Neither calculated nor measured, every value below is a machine-learned model's estimate of what the named method would find. Some random noise has been added.

Within ML-predicted r²SCAN, the segregation energy per atom (most stable interface position minus a position inside the semiconductor) for one Zn atom in place of a host Si atom at an interface site in the niobium carbide/silicon(100) stack (remark: an idealized interface) comes to -1.5 eV.
Using ML-predicted r²SCAN, we find that the best-site segregation energy for the gadolinium (hcp)/silicon(100) interface with an extra S atom between lattice sites (remark: an idealized interface) is -6.69 eV.
The bulk-to-interface segregation energy for one Pt atom in an interstitial position placed at the pentaniobium trisilicide (relaxed from COD 1528784)-on-SiGe(100) interface (remark: an idealized interface), according to ML-predicted r²SCAN, is about -2.0 eV.
Result for thallium(0001) in contact with dititanium nitride (110) across an interface containing B impurities at 8.6e14 cm⁻² (remark: this method has passed no lab check, and failed one on pairs that react), ML-predicted r²SCAN+rVV10 level, interfacial work of separation: 1.9 J/m².
The relaxed work of adhesion obtained with ML-predicted r²SCAN+rVV10 for the cobalt(0001)/β-gallia-type gallium oxide (100) interface after the addition of C at a coverage of 2/3 ML (remark: this method failed a lab check: a work of adhesion's change between two substrates) is 0.4 J/m².
Within ML-predicted r²SCAN, the interface segregation energy (referenced to the dopant inside the semiconductor, negative if the best interface site attracts it) for one Ta atom in an interstitial position at the boundary between germanium(100) and a film of CaGe (remark: an idealized interface) comes to about -1.5 eV.
Property: energy of segregation (dopant at the optimal interface site minus dopant in the semiconductor); system: Ti at an interstitial site at the interface between TaRh3 and silicon(100) (remark: an idealized interface); ML-predicted r²SCAN value: -2.2 eV.
The complex binding energy (neutral pair from neutral constituents, > 0 is attractive) that ML-predicted HSE assigns to the Ni_i-Fe_Si complex in diamond cubic Si is 1.33 eV.
The table lists the ML-predicted HSE association energy for neutral defects (energy released on pairing) for Au on Ge's site next to interstitial Li in zinc-blende SiGe (F-43m, an ordered alloy) as 1.19 eV.
Evaluating the pair binding energy (positive if bound) for neutral pair from neutral constituents for the Mo_i–F_Ge center in α-Ge with ML-predicted HSE gives about 2.4 eV.
Checked the ML-predicted HSE binding energy E$_{b}$ (neutral pair from neutral constituents, > 0 is attractive) for the complex formed by an interstitial Hf atom and a Cd atom occupying a Si lattice site ($\mathrm{Hf_{i}}$–$\mathrm{Cd_{Si}}$) in 4H-CSi and got 4.3 eV.
Note on the indium(101)/Nb-terminated niobium diboride (0001) stack with an amount of Cr equivalent to 1/4 ML between the layers (remark: this method has passed no lab check, and failed one on pairs that react): relaxed separation work with ML-predicted r²SCAN+rVV10 is 3.5 J/m².
The ML-predicted r²SCAN number for the interfacial work of separation of baddeleyite-type hafnium oxide (111) covered first with 0.57 ML of F and then with molybdenum(110) (remark: not checked against measurements) is 1.2 J/m².
Modelling interstitial Au next to interstitial O in diamond-cubic Ge (Fd-3m) with ML-predicted HSE, one finds that the binding energy (positive if they attract) (between neutral defects) is 1.0 eV.
This section concerns the nickel monoaluminide (110)/Ta-terminated ditantalum boride (001) junction incorporating 3/4 ML of Cl (remark: this method has passed no lab check, and failed one on pairs that react), whose separation energy per unit area (after relaxation, impurity kept on the side that minimizes the energy) in ML-predicted r²SCAN+rVV10 is 1.1 J/m².
